Approximate values from a learned model for possibly hypothetical materials (not calculations):

formula & space group & case & functional & remark & result \\
\hline
Co6Sn2C & P4/mmm & - & ML-r²SCAN & - & bulk modulus 177 GPa \\
monoclinic VAsO$_2$Br & #11 & - & ML-r2SCAN+U and HSE06 & - & static permittivity 8 \\
monoclinic Sr$_2$ZnMoO$_6$ & #14 & - & ML-r²SCAN & - & energy of formation -2.6 eV/atom \\
rhombohedral Ca$_8$Bi$_2$Se$_3$O$_{21}$ & #166 & - & ML-GW (G₀W₀@r2SCAN) & - & predicted band gap 3.7 eV \\
W(110) on VSi-ended V3Si(001) (A15 structure) & - & - & ML-r2SCAN+rVV10 & this method failed a lab check & work of separation 5.2 J/m² \\
orthorhombic barium orthovanadate & #64 & Ba vacancy ($\mathrm{Va_{Ba}}$) diffusion, ion charge: 2, path: the easiest & ML-HSE06 on a learned potential's paths & - & migration barrier 1.2 eV \\
NbPt$_2$ deposited on Ge(100) & - & - & ML-r2SCAN with HSE06 band edges & this method failed a lab check & electron barrier 0.6 eV \\
SiO$_2$ covered by GaHf & - & - & ML-r²SCAN & a learned potential made the glass; this method failed a lab check & effective work function 4.1 eV \\
cubic SnGeS$_4$O$_{12}$ & #225 & - & ML-r²SCAN & - & bulk modulus 80 GPa \\
tetragonal YRu$_2$Sb$_2$ & #139 & - & ML-r²SCAN & - & shear modulus 50 GPa \\
orthorhombic SrCa & #51 & - & ML-r²SCAN & - & energy of formation 0.0 eV/atom \\
tetragonal Cu$_2$VNiS$_4$ & #111 & - & ML-r2SCAN+rVV10 & - & energy of formation -0.6 eV/atom \\
Ge$_{47}$Se$_{53}$ glass & - & - & an ML model of a learned potential & - & density 4.6 g/cm³ \\
Pm-3m Mg3NF3(100) on Pm-3m SmRh(111) & - & - & ML-r2SCAN+rVV10 & this method failed a lab check & work of separation 1.5 J/m² \\
tetragonal Au$_2$Ru$_3$(121) surface & #83 & - & ML-r²SCAN & - & surface energy 1.5 J/m2 \\
Sc$_3$RuC$_4$ deposited on β-Ga$_2$O$_3$($\bar{2}$01) & - & - & ML-r2SCAN with HSE06 band edges & this method failed a lab check & electron barrier -0.4 eV \\